Compound	Symmetry	Case	Method	Result
Nb2Rh9Au	P4/mmm	-	ML-r2SCAN	imaginary dielectric function ε_2 (interband only) at 3 eV 25.9
Ra2LaTaO6	P21/c	at 300 K	ML-r2SCAN+U	phonon frequency below which 90% of the heat is carried 307 cm^-1